Surrogate-model predictions

* zinc-blende InP, F at an interstitial site with the As_In substitutional defect as its nearest neighbour: estimated HSE06 (remark: shallow levels aren't counted) E(+1/0) − E_VBM 1.02 eV
* alpha-Ge, extra, interstitial Fe atom beside Sb on the Ge site: surrogate HSE06 binding energy with the Fermi level at the conduction band's bottom 0.02 eV
* rhombohedral LaAlO3 (R-3c), interstitial Co next to interstitial F: ML-predicted HSE06 (remark: shallow levels aren't counted) location of ε(0/-1) above the valence band edge 4.5 eV
* rutile GeO2 (P42/mnm), Ba on Ge's site next to Mg on Ge's site: surrogate HSE06 binding energy for all-neutral constituents 2.5 eV
* wurtzite ZnO, strontium at a zinc site paired with a tantalum atom occupying a zinc site: ML-HSE06 neutral binding energy 0.09 eV
* diamond, nearest-neighbor pair of an oxygen atom at an interstitial site and tin at a carbon site: ML-HSE06 binding energy at E_F = mid-gap 0.55 eV
* monoclinic HfO2, interstitial Li paired with the Y_Hf substitutional defect at nearest-neighbour distance: surrogate HSE06 fixed-charge binding energy (q = -2) -0.02 eV
* SiC (F-43m), Ru migration by the interstitial mechanism, 3C, charge +4: ML-r2SCAN migration barrier 3.48 eV
* alpha-GaN, Ga vacancy next to the S_N substitutional defect: surrogate HSE06 binding energy of the pair in charge state -2 2.9 eV
* CdTe, Au_i with charge +1, zinc-blende: estimated r2SCAN energy barrier for diffusion (excluding formation) 0.47 eV
* zinc-blende GaP (F-43m), O_P substitution beside substitutional F on the P sublattice: surrogate HSE06 (remark: shallow levels aren't counted) 0/-1 level relative to the VBM 1.56 eV
* c-BN, In_B substitution paired with interstitial F: estimated HSE06 (remark: shallow levels aren't counted) E(+1/0) − E_VBM 1.1 eV